NbRuSb (110) [F-43m]/PbTi$_{3}$O$_{7}$ (001) [P2$_{1}$/m] junction; ML-r2SCAN+rVV10 (remark: this method failed a lab check); work of separation W$_{sep}$: 1.60 J m-2